Estimates from a network trained on simulations for materials that may not exist:

Ag host with O solute at T = 800 K / ML-r2SCAN / free energy of segregation to grain boundaries -0.33 eV
Sc$_4$MnO$_8$ (No. 146) / ML-r2SCAN / formation energy -3.37 eV per atom